Rough figures, taken from calculations and perturbed at random

According to approximate HSE06 hybrid DFT, a defect pair of substitutional Be on the Si site and substitutional Sc on the Si site (BeSi–ScSi) in 4H-silicon carbide [P63mc, no. 186] (remark: Be_Si–Sc_Si can rearrange into a lower defect) has a pair binding energy (positive if bound) for Be(Si)^{-} + Sc(Si)^{-} -> (Be(Si)-Sc(Si))^{2-} of 0.39 eV.
According to approximate HSE06 hybrid DFT, a defect pair of substitutional In on the Ga site and substitutional Zn on the Ga site (InGa–ZnGa) in wurtzite gallium nitride [P63mc, no. 186] has a pair binding energy (positive if bound) for neutral defects of -0.36 eV.
According to approximate HSE06 hybrid DFT, a defect pair of substitutional B on the Al site and substitutional C on the N site (BAl–CN) in wurtzite aluminum nitride [P63mc, no. 186] (remark: B_Al–C_N(+5) has rearranged away from the named sites; B_Al–C_N(+5) may not be converged; C_N(+4) may not be converged) has a pair binding energy (positive if bound) for B(Al)^{+} + C(N)^{4+} -> (B(Al)-C(N))^{5+} of 2.86 eV.
According to approximate HSE06 hybrid DFT, a defect pair of C on a lattice site and O at an interstitial site (C(Ge)–O(i)) in alpha-germanium has a pair binding energy (positive if bound) for p-type limit, EF = Ev of 0.88 eV.
At the approximate HSE06 hybrid DFT level, a defect pair of In on a lattice site and O at an interstitial site (In(Si)–O(i)) in diamond cubic silicon shows a pair binding energy (positive if bound) for neutral defects of -0.27 eV.
According to approximate HSE06 hybrid DFT, a defect pair of substitutional Zr on the Hf site and a vacant Hf site (ZrHf–VHf) in ferroelectric orthorhombic hafnium oxide (remark: the host may rearrange around Zr_Hf–v_Hf(-1); Zr_Hf–v_Hf can rearrange into a lower defect; the host may rearrange around v_Hf(-1); v_Hf can rearrange into a lower defect) has a pair binding energy (positive if bound) for Zr(Hf)^{0} + Va(Hf)^{-} -> (Zr(Hf)-Va(Hf))^{-} of -0.29 eV.
According to approximate HSE06 hybrid DFT, a defect pair of substitutional Li on the Ga site and substitutional N on the O site (LiGa–NO) in beta-gallium oxide has a pair binding energy (positive if bound) for Li(Ga)^{2-} + N(O)^{0} -> (Li(Ga)-N(O))^{2-} of -0.69 eV.
At the approximate HSE06 hybrid DFT level, a defect pair of substitutional N on the O site and F at an interstitial site (N(O)–F(i)) in monoclinic InGaZnO4 (IGZO) [P2/m, no. 10] (ordered alloy) (remark: N_O–F_i(+2) can rearrange into a lower defect; N_O–F_i can rearrange into a lower defect; the host may rearrange around N_O(+3); N_O(+3) may not be converged; F_i can rearrange into a lower defect) shows a pair binding energy (positive if bound) for N(O)^{3+} + F(i)^{-} -> (N(O)-F(i))^{2+} of 1.18 eV.
According to approximate HSE06 hybrid DFT, a defect pair of substitutional Cl on the O site and a vacant O site (ClO–VO) in cuprite cuprous oxide (remark: the host may rearrange around Cl_O(-1)) has a pair binding energy (positive if bound) for Cl(O)^{-} + Va(O)^{0} -> (Cl(O)-Va(O))^{-} of 0.3 eV.
At the approximate HSE06 hybrid DFT level, a defect pair of substitutional F on the S site and substitutional O on the S site (FS–OS) in 2H-molybdenum disulfide [P63/mmc, no. 194] shows a pair binding energy (positive if bound) for F(S)^{-} + O(S)^{0} -> (F(S)-O(S))^{-} of 0.16 eV.
According to approximate HSE06 hybrid DFT, a defect pair of substitutional Hf on the Si site and Cu at an interstitial site (Hf(Si)–Cu(i)) in low quartz (silica) (remark: the host may rearrange around Hf_Si–Cu_i(-1); the host may rearrange around Cu_i(-1)) has a pair binding energy (positive if bound) for Hf(Si)^{0} + Cu(i)^{-} -> (Hf(Si)-Cu(i))^{-} of 0.8 eV.
According to approximate HSE06 hybrid DFT, Mg on Ti's site next to a vacancy of O in anatase TiO2 [I41/amd] has a pair binding energy (positive if bound) for Mg(Ti)^{2-} + Va(O)^{2+} -> (Mg(Ti)-Va(O))^{0} of 0.13 eV.